Compound  Symmetry  Case  Theory  Remark  Result
KNdO8Se2  P-1, #2  -  ML-r2SCAN meta-GGA  -  bulk modulus 43.6 GPa
CuRu4Sb12  P3, #143  -  ML-r2SCAN meta-GGA  -  predicted band gap 0.00 eV
GaMn4Ta3  Pmmm, #47  -  ML-r2SCAN meta-GGA  -  bulk modulus 145 GPa
ML MoTe2 covered by a-Si0.8Mg0.2O1.8  -  -  ML-r2SCAN with hybrid band edges  a learned potential made the glass; this method failed a lab check  electron barrier 2.22 eV
As9C9Mo2Nb16  P-62m, #189  (10-10)-oriented surface  ML-r2SCAN meta-GGA  -  surface energy 1.94 J/m2
Sc(HPO4)(H2PO4)·H2O  P21/c, #14  -  ML-HSE06 hybrid DFT  -  predicted band gap 7.27 eV
face-centered cubic platinum  -  dilute solid solution of tin  ML-r2SCAN meta-GGA  -  heat of solution from its element -1.45 eV
Gd9InBi2O18  I-43m  -  ML-HSE06 hybrid DFT  -  predicted band gap 3.81 eV
B2F15Ga2SbV  C2/c, #15  -  ML-r2SCAN+U  -  bulk modulus 15.5 GPa
Ga12Pt7Sc2  P-6, #174  (0001)-oriented surface  ML-RPBE  -  adsorption energy of C by RPBE 3.38 eV
PdGa5 in contact with GaN(0001)  -  -  ML-r2SCAN with HSE06 band edges  this method failed a lab check  electron barrier 1.03 eV
amorphous Hf0.8Al0.2O1.16N0.5 on AlGaAs2  -  -  ML-r2SCAN with hybrid band edges  a learned potential made the glass; this method failed a lab check  electron barrier 0.85 eV
Cu with N in solid solution (900 K)  -  -  ML-r2SCAN meta-GGA  -  free energy of segregation to grain boundaries -0.56 eV
FI3O8Si2  C2/c, #15  -  ML-r2SCAN meta-GGA  -  bulk modulus 29.8 GPa
Ag2MgOSe3Si  Pmn21, #31  temperature: 300  ML-r2SCAN meta-GGA  -  mean lattice thermal conductivity with one isotope of each element at 300 K by the Boltzmann equation in r2SCAN 0.59 W/(m K)
amorphous Si71C25N4 at 2.661 g/cm³  -  -  ML-r2SCAN meta-GGA  a learned potential made the glass  static dielectric constant 17.3
NaSbO3/PbHf0.75Ti0.25O3 on Ba0.5Pb0.5Hf0.25Ti0.75O3(001)  -  -  an ML model of a dielectric-dependent hybrid + spin-orbit coupling  this method failed a lab check  hole barrier from the first layer into the second -1.50 eV
Ga4RhZr  Cmcm, #63  (110)-oriented surface  ML-r2SCAN meta-GGA  -  surface energy 1.26 J/m2
a-SiO2/tungsten oxide/a-HfO2 heterostructure with an interlayer cation sheet density of 3.6×10¹⁴ cm⁻²  -  -  ML-r2SCAN meta-GGA  a learned potential made the glass; this method failed a lab check; the HfO2 is largely crystalline  threshold shift -0.222 V
Bi3Ga6O10Ru3  P-3, #147  (0001)-oriented surface  ML-RPBE  -  adsorption energy of O by RPBE 1.82 eV
B2MoO6  P-1, #2  -  ML-r2SCAN meta-GGA  -  electronic permittivity by r2SCAN 3.58
MoSe5Zr3  Pnma, #62  -  ML-r2SCAN meta-GGA  -  formation energy -1.29 eV/atom
IrMg5  C2/m, #12  (100)-oriented surface  ML-r2SCAN meta-GGA  -  work function 3.35 eV
CrNi8  I4/mmm, #139  -  ML-r2SCAN meta-GGA  -  shear modulus 104 GPa
junction between GaAs0.5625Sb0.4375 and AlAs0.875P0.125, pseudomorphic on AlP0.75Sb0.25(001)  -  -  ML-HSE06 + spin-orbit coupling  this method failed a lab check  electron barrier from the first layer into the second -0.17 eV
rock-salt TbN(100) deposited on cubic BaZrO3(110), coincidence cell 2  -  -  ML-r2SCAN+rVV10 with HSE06 band edges  4f levels left out  valence offset (film less substrate) 2.83 eV
amorphous As50Ga35Zn15 oxide  -  -  ML-r2SCAN meta-GGA  a learned potential made the glass  static dielectric constant 9.5
Mg6O8Pd  Fm-3m, #225  -  ML-r2SCAN meta-GGA  without LO-TO splitting  highest zone-center phonon 601 cm-1
Al2La2O9Sc2  P42mc, #105  -  ML-r2SCAN meta-GGA  -  shear modulus 85 GPa
Fm-3m K2SiF6(110) on P42/nmc ZrO2(001)  -  -  ML-r2SCAN+rVV10 with HSE06 band edges  -  valence offset (film less substrate) -2.60 eV
AtO2Rh2SbSi2Y4  P4/nmm, #129  -  ML-r2SCAN+rVV10  -  formation energy -1.98 eV/atom
Bi2ClErO4  P4/mmm, #123  N at the O position  ML-HSE06 hybrid DFT  further charges may be stable; 4f levels left out  transition level above valence band (0/-1) 1.34 eV